Estimates, from a fitted model

For each compound: ML-estimated formation enthalpy [eV per atom]; ML-estimated atomic volume [Å³/atom]
protactinium gallium bismuth bromide PaGa3Bi3Br23 -0.98 34.7